Surrogate-model predictions

orthorhombic Ge2ON2(110)/cubic Ca2Nb2O7(110) by ML-predicted r2SCAN+rVV10 → W_sep 1.01 J/m2
cubic BaMoO3(110)/monoclinic Ga2Se3(010) by ML-predicted r2SCAN+rVV10 (remark: this method failed a lab check: work of separation) → W_sep 1.07 J/m2
monoclinic BiVO4(010)/cubic LiF(100) by ML-predicted r2SCAN+rVV10 → W_sep 0.33 J/m2
PtSi(210) (MnP structure)–Nb(110) interface by ML-predicted r2SCAN+rVV10 (remark: this method has passed no lab check, and failed one on pairs that react) → W_sep 3.56 J/m2